Surrogate-model predictions for possibly hypothetical materials (not simulated directly)

When C at the O position in BZO (BaZrO$_3$) (R$\bar{3}$c) is calculated with ML-HSE06 hybrid DFT (remark: further charges may be stable), the (0/-1) CTL above the VBM is 2.9 eV.